Machine-learning estimates, not calculations

compound	space group	case	method	result
α-Al2O3	R-3c	Be on Al's site next to interstitial Cr	surrogate HSE	pairing energy (isolated defects minus complex) for neutral pair from neutral constituents 5.29 eV
HfO<sub>2</sub> (hafnia)	Pca2<sub>1</sub>	Br-Fe pair (Br<sub>O</sub>–Fe<sub>i</sub>)	ML-estimated HSE	pairing energy (isolated defects minus complex) for Br<sub>O</sub><sup>+</sup> + Fe<sub>i</sub><sup>3+</sup> → (Br<sub>O</sub>–Fe<sub>i</sub>)<sup>4+</sup> -0.37 eV